Predictions of a model fitted to DFT for materials that may not exist:

With ML-r2SCAN+rVV10, we obtain for Ru₂HfSi in No. 225 a cohesive energy Ec of 7.1 eV/atom. Calculations on Pr3Mg3Zn4Ga2Pt6 in Pmmn with ML-r2SCAN yield a cohesive energy Ec of 4.3 eV/atom. With ML-r2SCAN, we obtain for LaY2Al6 in P6/mmm a cohesive energy Ec of 4.3 eV/atom. With ML-r2SCAN+rVV10, we obtain for C₁₈H₁₇N₃OS in No. 2 a cohesive energy Ec of 5.0 eV/atom. Calculations on AcPt₂Ge₂ in No. 15 with ML-r2SCAN yield a cohesive energy Ec of 5.5 eV/atom. Calculations on Ni3Be2 in P4/mmm with ML-r2SCAN yield a cohesive energy Ec of 4.7 eV/atom. With ML-r2SCAN, we obtain for In3BiTe2 in C2/m a cohesive energy Ec of 2.6 eV/atom. With ML-r2SCAN, we obtain for Mo₃GaSi₅ in No. 43 a cohesive energy Ec of 5.2 eV/atom. With ML-r2SCAN, we obtain for Mn₄CoZnN₂ in No. 187 a cohesive energy Ec of 3.9 eV/atom. Calculations on SrHg₂In₂ in No. 139 with ML-r2SCAN+rVV10 yield a cohesive energy Ec of 2.2 eV/atom. With ML-r2SCAN+rVV10, we obtain for Hf₃H₄O₄ in No. 2 a cohesive energy Ec of 6.1 eV/atom. With ML-r2SCAN, we obtain for Cr3MnAs4 in Pm a cohesive energy Ec of 3.5 eV/atom.